crystal & space group & method & formation energy [eV per atom] \\
\hline
NaGeVO$_5$ & Cc & ML-r2SCAN+rVV10 & -2.25 \\
calcium hafnium phosphide CaHfP & P4/nmm & ML-r²SCAN & -1.06 \\
copper iridium telluride CuIrTe$_4$ & C2/m & ML-r2SCAN+rVV10 & -0.18 \\
sodium manganese oxide Na$_4$Mn$_2$O$_5$ & Fddd & ML-r2SCAN+U & -1.92 \\
Ba2Ce(CO3)3Br & P21/m & ML-r2SCAN+U & -2.59 \\
Mg$_2$MoCo$_9$ intermetallic & R3m & ML-r²SCAN & 0.12 \\
Cr2(SeO3)3 & P63/m & ML-r²SCAN & -1.38 \\
Ca$_3$IrO$_6$Zn & C2/c, no. 15 & ML-r²SCAN & -2.29 \\
CsCu$_6$ intermetallic & P$\bar{3}$m1 & ML-r²SCAN & 0.16 \\
cesium neodymium palladium selenide CsNd$_2$PdSe$_4$ & C2/m & ML-HSE06 & -1.67 \\
Cu2AuMg4 & P4/mmm & ML-r²SCAN & -0.22 \\
manganese scandium titanium oxide MnScTiO$_5$ & P3m1 & ML-r2SCAN+U & -3.04 \\
Ta4Te6Mo3I4O & P21 & ML-r2SCAN+rVV10 & -0.61 \\
ScAlSnP3 & Imm2 & ML-r²SCAN & -0.71 \\
scandium indium molybdenum oxide ScInMoO$_6$ & P4/ncc & ML-r2SCAN+rVV10 & -2.50 \\
calcium mercury oxide CaHgO$_2$ & R$\bar{3}$m & ML-HSE06 & -1.75 \\